| Compound | Case | Method | Remark | Result |
|---|---|---|---|---|
| PrLuO<sub>3</sub> perovskite | calculated at 300 K | ML-r²SCAN | - | median group velocity of heat-carrying phonons 2.64 km/s |
| Bi (0001)/Li-terminated LiAlO<sub>2</sub> (101) (γ-LiAlO2 structure) interface | - | ML-r2SCAN+rVV10 | this method failed a lab check | contact angle 99 ° |